Estimates for ideal, clean interfaces

| Crystal | Method | Remark | Interfacial work of separation [J m-2] |
|---|---|---|---|
| Ca(001)/antifluorite-type Li2O(110) interface | ML-estimated r2SCAN+rVV10 | this method failed a lab check: a work of adhesion's change between two substrates | 0.8 |
| I4/mmm Gd2BiO2(001) on R-3m YOF(01-12) | ML-estimated r2SCAN+rVV10 | this method failed a lab check: work of separation | 1.6 |
| Ti(0001)/PtCoO2(11-20) interface | ML-estimated r2SCAN+rVV10 | - | 5.2 |
| RuAl(110)/TiO2(100) (rutile type) interface | ML-estimated r2SCAN+rVV10 | this method failed a lab check: a work of adhesion's change between two substrates | 1.3 |
| Nb2C(100)/AgCd2GaS4(100) interface | ML-estimated r2SCAN+rVV10 | this method failed a lab check: work of separation | 2.6 |
| TiAlN2(001) [rock salt (100)]/YGa2(0001) interface | ML-estimated r2SCAN+rVV10 | - | 2.1 |
| V3B4(112)/Al(110) interface | ML-estimated r2SCAN+rVV10 | - | 2.6 |
| YP(100)/MnPd(001) interface | ML-estimated r2SCAN+rVV10 | - | 2.8 |
| Mo(110)/YFeO3(100) interface | ML-estimated r2SCAN+rVV10 | this method failed a lab check: work of separation | 2.6 |
| V3Si(100)/GdNbO4(110) interface | ML-estimated r2SCAN+rVV10 | this method failed a lab check: work of separation | 2.1 |
| Fm-3m Al(100) on Pm-3m YMg(111) | ML-estimated r2SCAN+rVV10 | - | 2.3 |
| R3m NiS(02-21) on Pm-3m ZrRh3(110) | ML-estimated r2SCAN+rVV10 | - | 3.1 |
| MgCu2(100)/FeNi3(100) interface | ML-estimated r2SCAN+rVV10 | - | 3.7 |
| Tl(0001) on Ta-ended TaB2(0001) (aluminium diboride structure) | ML-estimated r2SCAN+rVV10 | this method has passed no lab check, and failed one on pairs that react | 2.2 |
| C2/m TaTe2(20-1) on P-3m1 Hf2N2S(0001) | ML-estimated r2SCAN+rVV10 | this method failed a lab check: work of separation | 0.6 |
| P63/mmc TaS2(0001) on Fm-3m K2PtCl6(111) | ML-estimated r2SCAN+rVV10 | this method failed a lab check: work of separation | 0.3 |
| Pm-3m FeNi3(100) on P-3m1 CaMg2N2(0001) | ML-estimated r2SCAN+rVV10 | this method failed a lab check: work of separation | 1.4 |
| Ta3AlC2(0001)/ScS(100) interface | ML-estimated r2SCAN+rVV10 | - | 2.3 |
| ZrPtGe(001)/TaB(010) interface | ML-estimated r2SCAN+rVV10 | - | 4.5 |
| P-3m1 Co2AlSi2(0001) on Fm-3m ZrC(100) | ML-estimated r2SCAN+rVV10 | - | 2.7 |
| C2/m Ta2Te3(20-1) on P-3m1 Zr5Te6(11-20) | ML-estimated r2SCAN+rVV10 | - | 0.6 |
| AuSn(0001)/NbGa3(001) interface | ML-estimated r2SCAN+rVV10 | - | 2.3 |
| NbRh3(110)/Ca3AsN(100) interface | ML-estimated r2SCAN+rVV10 | this method failed a lab check: work of separation | 2.4 |
| LaZn(110)/KCl(110) interface | ML-estimated r2SCAN+rVV10 | this method failed a lab check: work of separation | 0.5 |